Machine-learning estimates, not calculations

a film of Re(0001) on TiAl-ended antiperovskite-type Ti3AlC(111) was studied in ML-r2SCAN+rVV10 (remark: this method has passed no lab check, and failed one on pairs that react), where its ideal work of separation equals 5.19 J/m^2. HfTe3(001) grown on ScPt(111) was studied in ML-r2SCAN+rVV10, where its ideal work of separation equals 1.51 J/m^2. Within ML-r2SCAN+rVV10, Nb5Ge3(211) grown on Sr(0001) is found to have an ideal work of separation of 1.78 J/m^2. Within ML-r2SCAN+rVV10, Pm-3m HoRh(110) on R-3c Ga2O3(10-11) (remark: this method failed a lab check: work of separation) is found to have an ideal work of separation of 2.89 J/m^2. Within ML-r2SCAN+rVV10, Zr9S2(001) grown on Ni3Si(100) is found to have an ideal work of separation of 4.58 J/m^2. V3Si(111) grown on Pd2Si(0001) was studied in ML-r2SCAN+rVV10, where its ideal work of separation equals 4.73 J/m^2. Within ML-r2SCAN+rVV10, NbIr3(111) grown on Sc3InN(111) is found to have an ideal work of separation of 4.35 J/m^2. Pm-3m TbHg(111) on Pnnm RuP2(010) was studied in ML-r2SCAN+rVV10 (remark: this method failed a lab check: work of separation), where its ideal work of separation equals 2.79 J/m^2. Within ML-r2SCAN+rVV10, Pm-3m NiAl(110) on Cmc21 Si2N2O(110) (remark: this method failed a lab check: work of separation) is found to have an ideal work of separation of 1.72 J/m^2. Within ML-r2SCAN+rVV10, Pmmm KAuO2(010) on I-42d CdSnAs2(100) is found to have an ideal work of separation of 0.23 J/m^2. ZnSe(111)A grown on cubic ZnS(111)B was studied in ML-r2SCAN+rVV10, where its ideal work of separation equals 1.61 J/m^2. ScPd3(110) grown on Ca3SiO(100) was studied in ML-r2SCAN+rVV10 (remark: this method failed a lab check: work of separation), where its ideal work of separation equals 2.29 J/m^2. MgPd(111) grown on ScPt3(110) was studied in ML-r2SCAN+rVV10, where its ideal work of separation equals 3.88 J/m^2. Within ML-r2SCAN+rVV10, WC(10-11) grown on Co2FeAl(110) is found to have an ideal work of separation of 4.15 J/m^2. Within ML-r2SCAN+rVV10, Fd-3m LaMg2(111) on R-3m GaGeTe(0001) (remark: this method failed a lab check: work of separation) is found to have an ideal work of separation of 0.97 J/m^2.